crystal; symmetry; theory; shear modulus G [GPa]
orthorhombic SiPdCaBi; Cmcm; ML-r2SCAN+rVV10; 25.0
trigonal Ti3C2As; P-3m1; ML-r²SCAN; 116
La4CuAu; P4/mmm; ML-r²SCAN; 19.0
monoclinic lithium pyrophosphate; Cc; ML-r²SCAN; 34.1
tetragonal Ba4Sr15Mg; P4/mmm; ML-r²SCAN; 6.7
tetragonal Sc5ZrIn4; P4/mmm; ML-r²SCAN; 36.9
triclinic Ba7BiW16O48; P1; ML-r2SCAN+U; 32.5
cubic Mg4RhZn6P6; Im-3m; ML-GGA-PBEsol; 30.8
Rb4P2Se6·4H2O; Pnnm; ML-r²SCAN; 7.7
monoclinic Ca9(OH)16Te·H2O; Cm; ML-r2SCAN+rVV10; 18.4
tetragonal TiCu7; I-4; ML-r²SCAN; 53
orthorhombic HfTi5In7; Imm2; ML-r²SCAN; 55
YGa3Al2; P-3m1; ML-r²SCAN; 32.3
tetragonal PbPd2O4; I4_1/a; ML-r²SCAN; 51
tetragonal YFe2Pd5; I4/mmm; ML-GGA-PBEsol; 63
orthorhombic LaMgNi10; Pmmm; ML-r²SCAN; 72
rhombohedral Mg2Fe3BiO8; R-3m; ML-r2SCAN+U; 59
rhombohedral BaAsReO7; R-3; ML-r²SCAN; 28.8
tetragonal W4Pd5; I4/mmm; ML-LDA; 118
K3Rb3YO8; I4mm; ML-r2SCAN+rVV10; 15.5
trigonal ZrFeCoCu; P3m1; ML-r²SCAN; 52
monoclinic Ca2Rh3Ag9; C2/c; ML-r²SCAN; 32.6
hexagonal TiNb2AlB8; P6/mmm; ML-r²SCAN; 186
orthorhombic In4S3; Pnnm; ML-r²SCAN; 17.2
Hf3Mn8Al11V; Pmn21; ML-r²SCAN; 82
rhombohedral Zr2Al3Fe4Ge7; R-3m; ML-r²SCAN; 83
tetragonal YScInAl; P4mm; ML-r²SCAN; 31.8
orthorhombic calcium indium sulfide; Cccm; ML-r²SCAN; 19.0
monoclinic V4O9; C2/c; ML-r2SCAN+U; 50
monoclinic Sc2Zn5; C2/c; ML-r²SCAN; 36.1
rhombohedral Zr18V8Cr2Pt4W; R3; ML-r²SCAN; 41.9
rhombohedral K2Th5Sb6; R-3m; ML-r²SCAN; 15.7